Machine-learning estimates, not calculations

Hf0.5Zr0.5O2 in hafnia's polar orthorhombic form, with Hf and Zr in alternate (001) planes, As_O substitutional defect and the Hf vacancy on neighbouring sites
functional: surrogate HSE06
remark: shallow levels aren't counted
position of the +1/-1 level above the VBM: 2.67 eV

polar orthorhombic HfO2, Si-on-Hf substitution next to a single Be interstitial
functional: surrogate HSE06
remark: shallow levels aren't counted
thermodynamic +2/0 level above the valence band: 4.08 eV

α-GaN, Mn replacing a Ga atom paired with P on the N site
functional: ML-HSE06
remark: shallow levels aren't counted
E(0/-1) − E_VBM: 2.12 eV

4H-SiC, bismuth substituting for silicon beside barium in place of one silicon atom
functional: surrogate HSE06
remark: shallow levels aren't counted
ε(+2/+1) above the valence band maximum: 0.2 eV

α-quartz silica [#154], silicon vacancy defect complexed with vanadium in an interstitial position
functional: surrogate HSE06
remark: shallow levels aren't counted
(1+/0) CTL above the VBM: 3.95 eV

cubic BN, Cd_B-Y_B complex
functional: estimated HSE06
remark: shallow levels aren't counted
+1/0 thermodynamic level (from VBM): 0.73 eV

β-Ga2O3, single Be interstitial directly beside S occupying one O site
functional: ML-predicted HSE06
remark: shallow levels aren't counted
ε(+2/0) − E_V: 4.01 eV

wurtzite AlN [P63mc], one Ti atom in place of a host Al atom and an extra H atom between lattice sites on neighbouring sites
functional: estimated HSE06
remark: shallow levels aren't counted
ε(+2/0) above the valence band maximum: 2.3 eV

rutile GeO2, La at a Ge site beside an As atom occupying an O site
functional: ML-estimated HSE06
remark: shallow levels aren't counted
transition level above valence band (+2/0): 1.88 eV

hafnon, HfSiO4, Si_Hf substitutional defect as a nearest neighbour of Cl on the O sublattice
functional: estimated HSE06
remark: shallow levels aren't counted
transition level for 0/-1 relative to the VBM: 4.96 eV

α-Al2O3, complex of Nb on the Al site and Ti in place of one Al atom
functional: ML-HSE06
remark: shallow levels aren't counted
+2/+1 thermodynamic level (from VBM): 3.5 eV

diamond cubic Si [Fd-3m], first-neighbour pair formed by an extra Ni atom between lattice sites and Ag at a site normally held by Si
functional: surrogate HSE06
remark: shallow levels aren't counted
transition level for +1/0 relative to the VBM: 0.2 eV